compound, space group, method, interband part of Im ε(ω) at a photon energy of 3 eV
CoIr5Al4, "P-4m2, no. 115", ML-DFT (r2SCAN), 15.0
ScFePdIn, "F-43m, no. 216", ML-DFT (r2SCAN), 10.4